Surrogate-model predictions

Within ML-predicted HSE06, W at a Hf site beside a Ta_Hf substitution in monoclinic HfO2 is found to have an energy gain upon Ta_Hf(-1) + W_Hf(-1) → Ta_Hf–W_Hf(-2) of 0.01 eV.